InPdAu2 (R-3m)
functional: ML-r2SCAN
longitudinal speed of sound: 3.34 km s⁻¹

Na2Zr(IO3)6 (R-3)
functional: ML-r2SCAN
longitudinal speed of sound: 3.51 km s⁻¹

Sc4Sn3Te16Au9 (Imm2)
functional: ML-r2SCAN+rVV10
longitudinal speed of sound: 3.04 km s⁻¹

CaMoO4 (I41/a)
functional: ML-r2SCAN
longitudinal speed of sound: 5.73 km s⁻¹

Ra11Ta6S26 (P1)
functional: ML-r2SCAN+rVV10
longitudinal speed of sound: 3.20 km s⁻¹

SrLa3Hf8Al12 (C2/m)
functional: ML-r2SCAN
longitudinal speed of sound: 4.60 km s⁻¹

Cu3ZnYSe4 (P-43m)
functional: ML-r2SCAN
longitudinal speed of sound: 4.19 km s⁻¹

SrLa2Ti6Ge6 (I4/mmm)
functional: ML-r2SCAN
longitudinal speed of sound: 5.22 km s⁻¹

Rh2NbIn (Ibam)
functional: ML-r2SCAN
longitudinal speed of sound: 5.27 km s⁻¹

Pd5InAl4 (P4/mmm)
functional: ML-r2SCAN
longitudinal speed of sound: 5.25 km s⁻¹

GaVW2O8 (P2/c)
functional: ML-r2SCAN+U
longitudinal speed of sound: 6.52 km s⁻¹

Y3Zn2B4 (C2/m)
functional: ML-r2SCAN
longitudinal speed of sound: 6.31 km s⁻¹

Rb2La2(Te4O10)(TeO3)2 (P-1)
functional: ML-r2SCAN
longitudinal speed of sound: 3.28 km s⁻¹

Ca8ZnIn2 (P42/m)
functional: ML-r2SCAN
longitudinal speed of sound: 4.16 km s⁻¹

Bi4SeTe5 (C2/m)
functional: ML-r2SCAN+rVV10
longitudinal speed of sound: 2.61 km s⁻¹

Ca5Zr18Sc5As14 (P-3m1)
functional: ML-r2SCAN
longitudinal speed of sound: 5.30 km s⁻¹

GdLi2B2 (I4/mmm)
functional: ML-r2SCAN
longitudinal speed of sound: 5.15 km s⁻¹

Ca4Pt2Pd (R-3m)
functional: ML-r2SCAN
longitudinal speed of sound: 3.69 km s⁻¹

Hf2Ir3 (I4/mmm)
functional: ML-r2SCAN
longitudinal speed of sound: 4.52 km s⁻¹

Mg4Ti3Nb4CrMo4 (Pnma)
functional: ML-r2SCAN
longitudinal speed of sound: 5.51 km s⁻¹

InGe4Te6N (Pmc21)
functional: ML-r2SCAN+rVV10
longitudinal speed of sound: 2.73 km s⁻¹

Ba2Y2GaC3N6 (P31m)
functional: ML-r2SCAN+rVV10
longitudinal speed of sound: 5.12 km s⁻¹

YTi4Zr (Amm2)
functional: ML-r2SCAN
longitudinal speed of sound: 5.18 km s⁻¹

Sc2V4Si5 (Ibam)
functional: ML-r2SCAN
longitudinal speed of sound: 8.30 km s⁻¹

BaIn2Se4 (Pnma)
functional: ML-r2SCAN+rVV10
longitudinal speed of sound: 3.68 km s⁻¹

Nd2ZnO4 (P42/ncm)
functional: ML-r2SCAN+U
longitudinal speed of sound: 5.44 km s⁻¹

ScAu2Al (Fm-3m)
functional: ML-r2SCAN
longitudinal speed of sound: 3.74 km s⁻¹

La3Y9Ga4Si2Te6 (R-3)
functional: ML-r2SCAN+rVV10
longitudinal speed of sound: 4.48 km s⁻¹

La2PtZn3 (Cm)
functional: ML-r2SCAN
longitudinal speed of sound: 3.31 km s⁻¹

Ba2ZnSbP (Cmc21)
functional: ML-r2SCAN+rVV10
longitudinal speed of sound: 3.63 km s⁻¹

Np2NiCuP2 (P-6m2)
functional: ML-r2SCAN
longitudinal speed of sound: 4.54 km s⁻¹

SrY12O19 (P63mc)
functional: ML-r2SCAN
longitudinal speed of sound: 6.49 km s⁻¹